A fitted model's guesses for materials that may not exist (not calculations).

formula, space group, method, predicted band gap [eV]
monoclinic O2PaRb3S2, C2/c, ML-r2SCAN meta-GGA, 2.57